Machine-learning estimates, not calculations

wurtzite GaN, 1NN complex of the W-on-Ga substitution with the Be_i defect by surrogate HSE06 (remark: shallow levels aren't counted) → thermodynamic +4/+3 level above the valence band 0.99 eV
monoclinic ZrO2, Zr monovacancy paired with the F interstitial at nearest-neighbour distance by estimated HSE06 → binding energy of the complex formed via v_Zr(-4) + F_i(-1) → v_Zr–F_i(-5) 0.09 eV
wurtzite ZnO, complex of the Mn-on-Zn substitution and Ag on the Zn sublattice at nearest-neighbour separation by ML-predicted HSE06 → fixed-charge binding energy (q = +1) 0.43 eV
3C-SiC, nearest-neighbor pair of W replacing a C atom and S in place of one C atom by ML-HSE06 → pair binding energy at total charge +4 -1.62 eV